TiC on β-Ga2O3(001)
functional: ML-r²SCAN with HSE06 band edges
remark: this method failed a lab check
Ec − EF at the interface: -0.1 eV

Fr2PuF6 [P-3m1]
functional: ML-r2SCAN meta-GGA
estimated band gap: 1.6 eV